ML-DFT-r2SCAN gives IrSi4Cu4 (P1, No. 1) a free-carrier plasma frequency of 3.59 eV.

ML-r²SCAN+D3 gives amorphous Ge41Se22Te37 (remark: a learned potential made the glass) a formation energy E_f of -0.02 eV/atom.

ML-DFT-r2SCAN predicts that SnPt2Sb (P-6m2, No. 187) has an estimated band gap of 0.00 eV.

ML-DFT-HSE06 gives C8H10Cl2O4Pb2 (P21/c) an estimated band gap of 4.73 eV.

ML-r²SCAN+rVV10 predicts that zinc monoarsenide (P2_12_12_1, No. 19) has a bulk elastic modulus of 73 GPa.

ML-DFT-r2SCAN gives Sn3Ga2AlTa4Se8O6 (C2/c, No. 15) an E_f of -1.53 eV/atom.

ML-HSE06 with spin-orbit coupling gives BiInK (Pnma, No. 62) an estimated band gap of 0.00 eV.

ML-DFT-HSE06 gives interstitial S in WS3 (P-1) (remark: further charges may be stable) a (+1/0) charge transition level above the VBM of 0.32 eV.

ML-r²SCAN+rVV10 with HSE06 band edges gives the Cu3Au (111)–monolayer ZrSe2 interface (remark: this method failed a lab check) an electron injection barrier of 0.23 eV.

ML-DFT-r2SCAN gives a (10-11)-oriented surface of Mn2W (P-3m1, No. 164) a work function φ of 4.05 eV.

ML-r²SCAN+rVV10 predicts that a-Zn0.55Ga0.23Si0.13Sn0.09O1.335 (remark: a learned potential made the glass) has a ρ of 5.11 g/cm³.

ML-DFT-r2SCAN gives ScPd2Ga on Si(001), with segregated B an interfacial energy σ of 0.66 J/m².

ML-r²SCAN+rVV10 with HSE06 band edges gives Cmc21 Si2N2O(110) on Fm-3m CaF2(111) a valence band offset of Si2N2O with respect to CaF2 of 3.55 eV.

ML-DFT-r2SCAN predicts that SrHoIr (Pnma) (remark: 4f levels left out) has an estimated band gap of 0.00 eV.

ML-DFT-HSE06 gives InMgYTe3 (Cmcm, No. 63) an estimated band gap of 1.63 eV.

ML-DFT-r2SCAN predicts that the a-SiO2/a-HfO2 interface with NdO_x interlayer (Nd dose 3.6×10¹⁴ cm⁻²) (remark: a learned potential made the glass; this method failed a lab check; the HfO2 is largely crystalline) has a change in threshold voltage of -0.574 V.

ML-r²SCAN with HSE06 band edges gives the N_{O} defect in γ-lithium metaborate (remark: further charges may be stable) an acceptor ionization energy (0/−1) of 3.58 eV.

ML-r²SCAN and r²SCAN+rVV10 gives RhSeF (P3m1) an optical dielectric constant of 9.2.

ML-DFT-r2SCAN gives amorphous Si–Ta–B–O (17.1 at.% Si, 10.7 at.% Ta, 4.5 at.% B and 67.7 at.% O) (remark: a learned potential made the glass) a static dielectric constant of 6.93.

ML-DFT-r2SCAN gives Zr6Sn (I4/mcm) an E_f of -0.18 eV/atom.

ML-HSE06 + SOC gives In0.25Ga0.75As0.1875Sb0.8125/In0.25Ga0.75Sb on GaSb(001) (remark: this method failed a lab check) a valence band offset of In0.25Ga0.75As0.1875Sb0.8125 with respect to In0.25Ga0.75Sb of -0.13 eV.

ML-DFT-r2SCAN gives ScZnAgTe3 (C222_1, No. 20) a bulk elastic modulus of 47.8 GPa.

ML-r²SCAN+rVV10 with HSE06 band edges predicts that P63/mmc Cd(0001) on P63/mmc BaAgP(10-10) (remark: this method failed a lab check) has an electron injection barrier of 0.60 eV.

ML-DFT-r2SCAN predicts that K solute in W at 500 K has a grain boundary segregation free energy of -2.73 eV.